Machine-learning estimates, not calculations

According to ML-estimated r2SCAN+rVV10, tetragonal BaHfN2 (001) on a rhombohedral Ba2BiSbO6 (10-14) substrate has an ideal work of separation of 0.69 J/m^2.
According to ML-estimated r2SCAN+rVV10, tetragonal Pb2ZrTiO6 (110) [perovskite (100)] on a cubic Rb2O (111) substrate has an ideal work of separation of 1.11 J/m^2.
According to ML-estimated r2SCAN+rVV10, cubic YIr2 (111) on a body-centered tetragonal In (001) substrate has an ideal work of separation of 2.91 J/m^2.
According to ML-estimated r2SCAN+rVV10, Pnma NdRhO3(001) on P42/mnm SnO2(101) has an ideal work of separation of 2.07 J/m^2.
At the ML-estimated r2SCAN+rVV10 level, Pbcn CaNb2O6(100) on R-3m Ba3V2O8(01-12) shows an ideal work of separation of 1.17 J/m^2.
At the ML-estimated r2SCAN+rVV10 level, cubic LiCl (100) on a tetragonal LaOCl (001) substrate shows an ideal work of separation of 0.21 J/m^2.
At the ML-estimated r2SCAN+rVV10 level, cubic GaAs (110) on an orthorhombic TlI (001) substrate shows an ideal work of separation of 0.37 J/m^2.
According to ML-estimated r2SCAN+rVV10, I4/mmm Pt2Si(101) on P-62m Pt2Ge(10-11) has an ideal work of separation of 2.94 J/m^2.